Q: What does ML-DFT-r2SCAN give for Pr3Si2O8Br (space group C2/c, #15) (300 K)?
A: The lattice thermal conductivity is 1.76 W/(m·K).

Task: estimate the ML-r²SCAN+rVV10 result for KSmSe2 (space group R-3m, #166) (300 K).
Answer: lattice thermal conductivity 4.1 W/(m·K)

Task: estimate the ML-DFT-r2SCAN result for Sr2ErSbO6 (space group Fm-3m, #225) (300 K).
Answer: lattice thermal conductivity 2.49 W/(m·K)

Q: What does ML-DFT-r2SCAN give for YF3 (yttrium fluoride) (space group P63/m, #176) (300 K)?
A: The lattice thermal conductivity is 7.3 W/(m·K).

Task: estimate the ML-DFT-r2SCAN result for K4Ca3MgH12 (space group P21) (at 300 K).
Answer: lattice thermal conductivity 2.33 W/(m·K)

Q: What does ML-DFT-r2SCAN give for ScBi2O4Br (space group P4/mmm, #123) (300 K)?
A: The lattice thermal conductivity is 6.6 W/(m·K).

Task: estimate the ML-DFT-r2SCAN result for BaGa2SiS6 (space group P1, #1) (300 K).
Answer: lattice thermal conductivity 1.17 W/(m·K)

Task: estimate the ML-r²SCAN+U result for SnFeF4 (space group C2/c, #15) (300 K).
Answer: lattice thermal conductivity 1.51 W/(m·K)

Q: What does ML-DFT-r2SCAN give for LiNb3O8 (lithium triniobate) (space group P21/c, #14) (300 K)?
A: The lattice thermal conductivity is 2.67 W/(m·K).

Q: What does ML-DFT-r2SCAN give for Cd2Ga6Sb2Se3S11 (space group P1, #1) (300 K)?
A: The lattice thermal conductivity is 2.06 W/(m·K).

Q: What does ML-DFT-r2SCAN give for Ge(PO4)H (space group Pnma, #62) (300 K)?
A: The lattice thermal conductivity is 5.4 W/(m·K).

Task: estimate the ML-r²SCAN+rVV10 result for Ca2HgZn2Se5 (space group I-4m2, #119) (300 K).
Answer: lattice thermal conductivity 1.24 W/(m·K)

Q: What does ML-r²SCAN+U give for CsN(SO4)2 (space group P-3, #147) (300 K)?
A: The lattice thermal conductivity is 0.85 W/(m·K).

Q: What does ML-r²SCAN+U give for Cr4OF11 (space group C2, #5) (300 K)?
A: The lattice thermal conductivity is 13.4 W/(m·K).

Q: What does ML-r²SCAN+rVV10 give for LaS2 (lanthanum disulfide) (space group I4/mcm, #140) (300 K)?
A: The lattice thermal conductivity is 4.2 W/(m·K).

Task: estimate the ML-r²SCAN+rVV10 result for AgIn3As2Te2 (space group P-4m2, #115) (300 K).
Answer: lattice thermal conductivity 2.01 W/(m·K)

Task: estimate the ML-DFT-r2SCAN result for SnGeGaP (space group I212121, #24) (300 K).
Answer: lattice thermal conductivity 24.4 W/(m·K)

Task: estimate the ML-r²SCAN+rVV10 result for Ag2Bi2SeS3 (space group C2, #5) (300 K).
Answer: lattice thermal conductivity 0.53 W/(m·K)

Q: What does ML-DFT-r2SCAN give for TlAs (space group Pa-3) (at 300 K)?
A: The lattice thermal conductivity is 0.85 W/(m·K).

Q: What does ML-r²SCAN+U give for Ag2FeScSe4 (space group P-3m1, #164) (300 K)?
A: The lattice thermal conductivity is 1.09 W/(m·K).

Task: estimate the ML-DFT-r2SCAN result for K3AsO4 (space group P2/c, #13) (300 K).
Answer: lattice thermal conductivity 0.86 W/(m·K)

Task: estimate the ML-DFT-r2SCAN result for LaAlO3 (space group R-3) (at 300 K).
Answer: lattice thermal conductivity 4.5 W/(m·K)

Q: What does ML-DFT-r2SCAN give for BaNi(CS3)F2 (space group Pbcm) (at 300 K)?
A: The lattice thermal conductivity is 1.37 W/(m·K).

Q: What does ML-r²SCAN+U give for GaMoF6 (space group R-3, #148) (300 K)?
A: The lattice thermal conductivity is 11.1 W/(m·K).